These calculated values have been blurred a little, so none is exact.

Evaluating the E_seg (from bulk Si) for Al in place of Ge or Si at the interface of Ge on Si(001) (1.69×10¹⁴ per cm²) with approximate HSE06 hybrid DFT gives about -0.66 eV.
In approximate HSE06 hybrid DFT, the double donor level (+/2+) above Ev associated with a pair made of Si-site Mg and O-site C in alpha-quartz SiO2 (remark: C_O–Mg_Si(+2) has rearranged away from the named sites; C_O–Mg_Si(+2) may not be converged; C_O–Mg_Si(+1) may not be converged) is 3.0 eV.
In this work, the 3D migration energy Em (upper bound) for interstitial vanadium diffusion in monoclinic HfO2 (P21/c, No. 14, doubly positive, unpaired electrons: 3) at the approximate r2SCAN meta-GGA level is about 3.13 eV.
The short answer is that the approximate HSE06 hybrid DFT 2D migration barrier in the (0 0 1) plane for La migration by the interstitial mechanism in SiC (P63mc, 4H, charge +3) is 2.68 eV.
Evaluating the interfacial work of separation for I-42m Ag2BaGeS4 (110) on top of Fm-3m HfO2 (111) with approximate r²SCAN+rVV10 gives about 0.60 J/m^2.
Our approximate HSE06 hybrid DFT estimate of the 2D migration barrier in the (0 0 1) plane for Ru_i migration in rhombohedral YOF (R-3m, No. 166, doubly positive) (remark: r2SCAN's barrier changed by +0.42 eV from the smaller supercell to the larger, so it may not be converged in the cell's size; In r2SCAN the search met a form with two or more host atoms on other elements' sites, 3.0 eV under the path's top; If the spin changes on the way, to 2 unpaired electrons, the barrier in r2SCAN could be as low as 4.18 eV; If the spin changes on the way, to 2 unpaired electrons, the barrier in HSE06 could be as low as 4.18 eV) is about 4.31 eV.
Property: conduction band lineup (ZrS3 measured from PtTeSe); system: a ZrS3/PtTeSe heterobilayer; approximate r²SCAN+rVV10 with HSE06 band edges value: about -0.40 eV.
With the approximate HSE06 hybrid DFT functional, the complex binding energy for neutral pair from neutral constituents (positive means attraction) for a pair made of Be in an interstitial position and Ga-site Li in wurtzite GaN (remark: Li_Ga–Be_i(0) can rearrange into a lower defect; Li_Ga–Be_i(0) is lower with its parts further apart; Li_Ga–Be_i can rearrange into a lower defect) works out to about 7.8 eV.
